Crystal & Functional & Remark & ε(0) \\
\hline
amorphous tantalum hafnium silicon oxide (Hf/(Ta+Hf+Si) = 0.23, Si/(Ta+Hf+Si) = 0.09) & ML-r2SCAN meta-GGA & a learned potential made the glass & 16.1 \\
amorphous Sn79In8Sb7Zn6 oxide & ML-r2SCAN meta-GGA & a learned potential made the glass & 14.8 \\
amorphous tin silicon tungsten oxide (Si/(Sn+Si+W) = 0.33, W/(Sn+Si+W) = 0.14) & ML-r2SCAN meta-GGA & a learned potential made the glass & 9.6 \\
a-Te-Se-Ga-Sb (23 at.% Se, 20 at.% Ga and 7 at.% Sb, balance Te) & ML-r2SCAN meta-GGA & a learned potential made the glass & 25.2 \\
amorphous phosphorus barium titanium silicon oxide (Ba/(P+Ba+Ti+Si) = 0.15, Ti/(P+Ba+Ti+Si) = 0.13, Si/(P+Ba+Ti+Si) = 0.05) & ML-r2SCAN meta-GGA & a learned potential made the glass & 8.1 \\
amorphous Ni77Al23 oxide & ML-r2SCAN meta-GGA & a learned potential made the glass & 11.3 \\
amorphous hafnium niobium aluminum silicon oxide (Nb/(Hf+Nb+Al+Si) = 0.24, Al/(Hf+Nb+Al+Si) = 0.11, Si/(Hf+Nb+Al+Si) = 0.07) & ML-r2SCAN meta-GGA & a learned potential made the glass & 17.3 \\
a-B-N-C (21 at.% N and 17 at.% C, balance B, 2.855 g/cc) & ML-r2SCAN meta-GGA & a learned potential made the glass & 12.6 \\
a-BZrSiON (19.5 at.% B, 11.6 at.% Zr, 10.4 at.% Si, 29.3 at.% O and 29.3 at.% N) & ML-r2SCAN meta-GGA & a learned potential made the glass & 10.6 \\
amorphous Zn52Si27Al21 oxide & ML-r2SCAN meta-GGA & a learned potential made the glass & 8.8 \\
amorphous hafnium strontium oxide (Sr/(Hf+Sr) = 0.44) & ML-r2SCAN meta-GGA & a learned potential made the glass & 15.3 \\
amorphous Ta48P32Al20 oxide & ML-r2SCAN meta-GGA & a learned potential made the glass & 9.5 \\
amorphous Zn47Hf28Mg22Ag3 oxide & ML-r2SCAN meta-GGA & a learned potential made the glass & 14.8 \\
a-ZrSiON (32.6 at.% Zr, 2.1 at.% Si, 57.5 at.% O and 7.8 at.% N) & ML-r2SCAN meta-GGA & a learned potential made the glass & 24.2 \\
amorphous Ta42Zr30Al28 oxide & ML-r2SCAN meta-GGA & a learned potential made the glass & 16.8 \\
a-Sn-Zr-O (cation ratio Sn:Zr = 60:40) & ML-r2SCAN meta-GGA & a learned potential made the glass & 17.1 \\
melt-quenched amorphous Sr$_{51.9}$Zr$_{3.9}$O$_{13.3}$N$_{31}$ & ML-r2SCAN meta-GGA & a learned potential made the glass & 15.7 \\
amorphous tin aluminum gallium indium oxide (Al/(Sn+Al+Ga+In) = 0.22, Ga/(Sn+Al+Ga+In) = 0.17, In/(Sn+Al+Ga+In) = 0.11) & ML-r2SCAN meta-GGA & a learned potential made the glass & 13.2 \\
amorphous Hf48Y38Zr14 oxynitride with 46% N & ML-r2SCAN meta-GGA & a learned potential made the glass & 23.3 \\
a-Se-Sb-As (14 at.% Sb and 4 at.% As, balance Se) & ML-r2SCAN meta-GGA & a learned potential made the glass & 13.8 \\
amorphous lead germanium oxide (Ge/(Pb+Ge) = 0.37) & ML-r2SCAN meta-GGA & a learned potential made the glass & 16.7 \\
amorphous Y44Al43Zr13 oxide & ML-r2SCAN meta-GGA & a learned potential made the glass & 15.1 \\
amorphous Si40Y37B23 oxynitride with 30% N & ML-r2SCAN meta-GGA & a learned potential made the glass & 10.8 \\
a-Se-Te-As-Ge (28 at.% Te, 20 at.% As and 10 at.% Ge, balance Se) & ML-r2SCAN meta-GGA & a learned potential made the glass & 14.3 \\
a-Se-Sb-Sc (27 at.% Sb and 10 at.% Sc, balance Se) & ML-r2SCAN meta-GGA & a learned potential made the glass & 24.9 \\
a-Te-As-Ga-In (9 at.% As, 6 at.% Ga and 5 at.% In, balance Te) & ML-r2SCAN meta-GGA & a learned potential made the glass & 31.8 \\
a-SiBON (32.9 at.% Si, 2.1 at.% B, 57.2 at.% O and 7.8 at.% N) & ML-r2SCAN meta-GGA & a learned potential made the glass & 4.18 \\
amorphous Ti79Si21 oxide & ML-r2SCAN meta-GGA & a learned potential made the glass & 19.8 \\
amorphous titanium aluminum zirconium oxide (Al/(Ti+Al+Zr) = 0.35, Zr/(Ti+Al+Zr) = 0.2) & ML-r2SCAN meta-GGA & a learned potential made the glass & 19.9 \\
a-Ti-Zr-O (cation ratio Ti:Zr = 73:27) & ML-r2SCAN meta-GGA & a learned potential made the glass & 29.4 \\
amorphous Si68Na16Zr8Hf8 oxide & ML-r2SCAN meta-GGA & a learned potential made the glass & 6.16 \\
amorphous P67Zr23Y10 oxide & ML-r2SCAN meta-GGA & a learned potential made the glass & 7.8 \\